Estimated by a model fitted to DFT

{"compound": "Cmce Ga(001) on P63/m Sr3GaN3(0001)", "method": "ML-r2SCAN+rVV10", "remark": "this method failed a lab check: work of separation", "work of separation [J/m²]": 1.74}
{"compound": "film of FePd(001) on trigonal GeO2(10-11)", "method": "ML-r2SCAN+rVV10", "remark": "this method failed a lab check: work of separation", "work of separation [J/m²]": 2.79}
{"compound": "Pa-3 CoS2(100) on P63/mmc MnSb(10-10)", "method": "ML-r2SCAN+rVV10", "work of separation [J/m²]": 1.41}
{"compound": "film of PrMg(111) on NbSi2(0001)", "method": "ML-r2SCAN+rVV10", "work of separation [J/m²]": 2.62}